Learned estimates of DFT results for real and hypothetical materials:

junction between ZnxCd1−xSe (x = 0.5625) and AlxGa1−xAs (x = 0.4375), pseudomorphic on ZnTe(001) by ML-HSE06 + spin-orbit coupling (remark: this method failed a lab check) -> hole barrier from Zn0.5625Cd0.4375Se into Al0.4375Ga0.5625As -0.76 eV
junction between AlP1−xSbx (x = 0.1875) and In0.5Al0.3125Ga0.1875P, pseudomorphic on Al0.9375Ga0.0625As(001) by ML-HSE06 + spin-orbit coupling (remark: this method failed a lab check) -> hole barrier from AlP0.8125Sb0.1875 into In0.5Al0.3125Ga0.1875P 0.24 eV
junction between AlxGa1−xSb (x = 0.3125) and AlAs1−xSbx (x = 0.875), pseudomorphic on Al0.8125Ga0.1875Sb(001) by ML-HSE06 + spin-orbit coupling (remark: this method failed a lab check) -> hole barrier from Al0.3125Ga0.6875Sb into AlAs0.125Sb0.875 0.36 eV
junction between Si1−xGex (x = 0.96875) and ZnSe1−xTex (x = 0.1875), pseudomorphic on Si(001) by ML-HSE06 + spin-orbit coupling (remark: this method failed a lab check) -> hole barrier from Si0.03125Ge0.96875 into ZnSe0.8125Te0.1875 1.14 eV
junction between AlAs1−xPx (x = 0.8125) and GaAs, pseudomorphic on Al0.5625Ga0.4375P(001) by ML-HSE06 + spin-orbit coupling (remark: this method failed a lab check) -> hole barrier from AlAs0.1875P0.8125 into GaAs -1.15 eV
junction between Al0.25Ga0.75As0.0625Sb0.9375 and In0.25Al0.75As0.8125Sb0.1875, pseudomorphic on InSb(001) by ML-HSE06 + spin-orbit coupling (remark: this method failed a lab check) -> hole barrier from Al0.25Ga0.75As0.0625Sb0.9375 into In0.25Al0.75As0.8125Sb0.1875 0.33 eV
Hg0.5Cd0.5S/MgS0.625Te0.375 on In0.375Al0.625As(001) by ML-HSE06 + spin-orbit coupling (remark: this method failed a lab check) -> hole barrier from Hg0.5Cd0.5S into MgS0.625Te0.375 -0.35 eV
In0.75Ga0.25As0.8125Sb0.1875/Al0.6875Ga0.3125Sb on GaSb(001) by ML-HSE06 + spin-orbit coupling (remark: this method failed a lab check) -> hole barrier from In0.75Ga0.25As0.8125Sb0.1875 into Al0.6875Ga0.3125Sb -0.11 eV
junction between InxGa1−xAs (x = 0.5) and In0.1875Ga0.8125As0.125Sb0.875, pseudomorphic on InAs(001) by ML-HSE06 + spin-orbit coupling (remark: this method failed a lab check) -> hole barrier from In0.5Ga0.5As into In0.1875Ga0.8125As0.125Sb0.875 -0.42 eV
junction between In0.0625Al0.125Ga0.8125As0.3125P0.6875 and In0.4375Al0.5625As0.4375P0.5625, pseudomorphic on GaAs0.0625Sb0.9375(001) by ML-HSE06 + spin-orbit coupling (remark: this method failed a lab check) -> hole barrier from In0.0625Al0.125Ga0.8125As0.3125P0.6875 into In0.4375Al0.5625As0.4375P0.5625 0.37 eV
junction between InxGa1−xAs (x = 0.5625) and InxGa1−xAs (x = 0.125), pseudomorphic on GaAs(001) by ML-HSE06 + spin-orbit coupling (remark: this method failed a lab check) -> hole barrier from In0.5625Ga0.4375As into In0.125Ga0.875As 0.15 eV
junction between In0.75Al0.1875Ga0.0625As and HgxZn1−xS (x = 0.375), pseudomorphic on GaSb(001) by ML-HSE06 + spin-orbit coupling (remark: this method failed a lab check) -> hole barrier from In0.75Al0.1875Ga0.0625As into Hg0.375Zn0.625S 0.54 eV
junction between In0.25Al0.75As0.3125P0.6875 and Al0.875Ga0.125As0.75P0.25, pseudomorphic on GaAs(001) by ML-HSE06 + spin-orbit coupling (remark: this method failed a lab check) -> hole barrier from In0.25Al0.75As0.3125P0.6875 into Al0.875Ga0.125As0.75P0.25 -0.13 eV
junction between In0.3125Ga0.6875As0.375Sb0.625 and InP1−xSbx (x = 0.4375), pseudomorphic on InP(001) by ML-HSE06 + spin-orbit coupling (remark: this method failed a lab check) -> hole barrier from In0.3125Ga0.6875As0.375Sb0.625 into InP0.5625Sb0.4375 0.21 eV
junction between Cd0.375Mg0.625S0.1875Se0.8125 and HgxCd1−xTe (x = 0.25), pseudomorphic on Cd0.625Mg0.375Te(110) by ML-HSE06 + spin-orbit coupling (remark: this method failed a lab check) -> hole barrier from Cd0.375Mg0.625S0.1875Se0.8125 into Hg0.25Cd0.75Te -1.10 eV
junction between InAs1−xSbx (x = 0.0625) and In0.4375Al0.5625As0.5Sb0.5, pseudomorphic on InAs(001) by ML-HSE06 + spin-orbit coupling (remark: this method failed a lab check) -> hole barrier from InAs0.9375Sb0.0625 into In0.4375Al0.5625As0.5Sb0.5 -0.03 eV
junction between In0.625Ga0.375As0.9375P0.0625 and ZnxCd1−xSe (x = 0.6875), pseudomorphic on InP(001) by ML-HSE06 + spin-orbit coupling (remark: this method failed a lab check) -> hole barrier from In0.625Ga0.375As0.9375P0.0625 into Zn0.6875Cd0.3125Se 0.78 eV
In0.3125Ga0.6875As0.5625Sb0.4375/GaAs0.5P0.5 on InP(001) by ML-HSE06 + spin-orbit coupling (remark: this method failed a lab check) -> hole barrier from In0.3125Ga0.6875As0.5625Sb0.4375 into GaAs0.5P0.5 0.39 eV
junction between In0.375Ga0.625As0.8125Sb0.1875 and InxAl1−xAs (x = 0.5625), pseudomorphic on Zn0.575Cd0.425Se(110) by ML-HSE06 + spin-orbit coupling (remark: this method failed a lab check) -> hole barrier from In0.375Ga0.625As0.8125Sb0.1875 into In0.5625Al0.4375As 0.46 eV
In0.6875Al0.3125P/Al0.25Ga0.75As0.375P0.625 on GaAs(001) by ML-HSE06 + spin-orbit coupling (remark: this method failed a lab check) -> hole barrier from In0.6875Al0.3125P into Al0.25Ga0.75As0.375P0.625 -0.24 eV
In0.0625Al0.9375P/AlAs0.625P0.375 on GaAs(001) by ML-HSE06 + spin-orbit coupling (remark: this method failed a lab check) -> hole barrier from In0.0625Al0.9375P into AlAs0.625P0.375 -0.20 eV
junction between GaAs1−xSbx (x = 0.3125) and ZnxMg1−xSe (x = 0.5625), pseudomorphic on InP(001) by ML-HSE06 + spin-orbit coupling (remark: this method failed a lab check) -> hole barrier from GaAs0.6875Sb0.3125 into Zn0.5625Mg0.4375Se 1.58 eV
junction between AlAs1−xPx (x = 0.6875) and Al0.125Ga0.875As0.5625Sb0.4375, pseudomorphic on GaAs(001) by ML-HSE06 + spin-orbit coupling (remark: this method failed a lab check) -> hole barrier from AlAs0.3125P0.6875 into Al0.125Ga0.875As0.5625Sb0.4375 -1.35 eV
junction between ZnxCd1−xSe (x = 0.0625) and CdS1−xSex (x = 0.75), pseudomorphic on ZnTe(001) by ML-HSE06 + spin-orbit coupling (remark: this method failed a lab check) -> hole barrier from Zn0.0625Cd0.9375Se into CdS0.25Se0.75 0.09 eV
junction between GaAs1−xSbx (x = 0.6875) and In0.875Ga0.125As0.4375P0.5625, pseudomorphic on GaSb(001) by ML-HSE06 + spin-orbit coupling (remark: this method failed a lab check) -> hole barrier from GaAs0.3125Sb0.6875 into In0.875Ga0.125As0.4375P0.5625 0.57 eV
junction between InxAl1−xN (x = 0.125) and In0.1875Al0.1875Ga0.625N, pseudomorphic on GaN(0001) by ML-HSE06 + spin-orbit coupling (remark: this method failed a lab check) -> hole barrier from In0.125Al0.875N into In0.1875Al0.1875Ga0.625N -0.52 eV
Zn0.4375Cd0.5625Se/Hg0.625Cd0.375S0.875Se0.125 on InP(001) by ML-HSE06 + spin-orbit coupling (remark: this method failed a lab check) -> hole barrier from Zn0.4375Cd0.5625Se into Hg0.625Cd0.375S0.875Se0.125 0.03 eV
junction between GaAs1−xSbx (x = 0.5) and In0.125Al0.75Ga0.125As0.6875Sb0.3125, pseudomorphic on In0.25Ga0.75As(001) by ML-HSE06 + spin-orbit coupling (remark: this method failed a lab check) -> hole barrier from GaAs0.5Sb0.5 into In0.125Al0.75Ga0.125As0.6875Sb0.3125 0.46 eV
junction between InxGa1−xP (x = 0.5) and In0.5625Al0.25Ga0.1875As0.0625P0.9375, pseudomorphic on GaAs(001) by ML-HSE06 + spin-orbit coupling (remark: this method failed a lab check) -> hole barrier from In0.5Ga0.5P into In0.5625Al0.25Ga0.1875As0.0625P0.9375 0.06 eV
junction between InxGa1−xAs (x = 0.4375) and AlxGa1−xAs (x = 0.375), pseudomorphic on GaAs(001) by ML-HSE06 + spin-orbit coupling (remark: this method failed a lab check) -> hole barrier from In0.4375Ga0.5625As into Al0.375Ga0.625As 0.37 eV
junction between Si1−xGex (x = 0.90625) and InxGa1−xAs (x = 0.125), pseudomorphic on Si0.75Ge0.25(001) by ML-HSE06 + spin-orbit coupling (remark: this method failed a lab check) -> hole barrier from Si0.09375Ge0.90625 into In0.125Ga0.875As 0.42 eV
junction between AlxGa1−xSb (x = 0.25) and In0.0625Al0.75Ga0.1875Sb, pseudomorphic on GaSb(001) by ML-HSE06 + spin-orbit coupling (remark: this method failed a lab check) -> hole barrier from Al0.25Ga0.75Sb into In0.0625Al0.75Ga0.1875Sb 0.19 eV